Surrogate-model predictions

| formula | symmetry | system | method | migration barrier [eV] |
|---|---|---|---|---|
| SiC | F-43m | F migration by the interstitial mechanism, 3C, charge +1 | ML-predicted r2SCAN | 2.3 |